The following values are all machine-learning estimates of the named functional's results, rather than calculations or measurements. Some random noise has been added.

Here the interface segregation energy for substitutional Te at the Si(110) face beneath a layer of NiGe (MnP type) (remark: an idealized interface) is given by ML-estimated r2SCAN as -1.9 eV.
For La occupying one B site adjacent to the B monovacancy in cubic BN, the binding energy (energy released when two neutral defects form a neutral pair) expected from ML-estimated HSE06 is about 2.8 eV.
For In substituting for Ge at the interface between Cr and Ge(001) (remark: an idealized interface), the interface segregation energy (referenced to the dopant inside the semiconductor, negative if the best interface site attracts it) expected from ML-estimated r2SCAN is -0.6 eV.
Note that the ML-estimated r2SCAN+rVV10 film-substrate work of separation (including relaxation, with the impurity remaining on the surface where it is more stable) for Pb(111) on TaN(10-10) (tungsten carbide structure) with 7.7e14 H atoms per square centimetre between them (remark: this method has passed no lab check, and failed one on pairs that react) is 0.6 J/m2.
The ML-estimated r2SCAN number for the dopant segregation energy (positive if the dopant prefers the semiconductor interior to every interface site) of one P atom in place of a host Si atom at the Si(110) face beneath a layer of BaGe6 (remark: an idealized interface) is -0.8 eV.
If ML-estimated r2SCAN is used for the ScCu/Si(001) heterointerface hosting the Hf_i defect (remark: an idealized interface), the resulting interface segregation energy (referenced to the dopant inside the semiconductor, negative if the best interface site attracts it) is -2.6 eV.
For a system consisting of the ZrGa (relaxed from COD 1522708)/Si(110) interface with the Al_Si substitutional defect (remark: an idealized interface), the ML-estimated r2SCAN interfacial segregation energy is -1.4 eV.
If you need the binding energy (drop in energy from two distant neutral defects to one neutral pair) for an extra F atom between lattice sites and Cl at a site normally held by Ge on neighbouring sites in germanium, ML-estimated HSE06 gives 1.7 eV.
As for the defect in Ge (Fd-3m) made by adding the Ti_i defect to a dopant-vacancy complex of composition BiV (remark: all defects neutral), the interstitial-to-cluster binding energy with ML-estimated HSE06 comes out at 2.2 eV.
Result for an interstitial Na atom and a single Cu interstitial on neighbouring sites in BN (P63/mmc), ML-estimated HSE06 level, association energy (energy released on pairing, with all species neutral): about 1.31 eV.
Using ML-estimated r2SCAN, we find that the interface segregation energy (referenced to the dopant inside the semiconductor, negative if the best interface site attracts it) for one Sn atom in place of a host Si atom at an interface site in the YSe (relaxed from COD 1538958)/SiGe(001) stack (remark: an idealized interface) is -0.1 eV.
ML-estimated HSE06 puts the neutral-state binding energy for a complex of Fe at a site normally held by Si and a single Zn atom replacing Si at nearest-neighbour separation in SiGe (F-43m) at about 0.72 eV.
With ML-estimated HSE06, the binding energy (drop in energy from two distant neutral defects to one neutral pair) for P substituting for Cu paired with the Re_Cu substitutional defect at nearest-neighbour distance in Cu2O is about 2.9 eV.
Question: For a layer of Pd(001) on a substrate of baddeleyite-type HfO2(-111) with 2.3 N atoms per square nanometre sandwiched between them (remark: not checked against measurements), what is the relaxed adhesion energy (work per area to split the interface, minimized over which surface keeps the impurity) in ML-estimated r2SCAN? Answer: about 0.7 J/m².
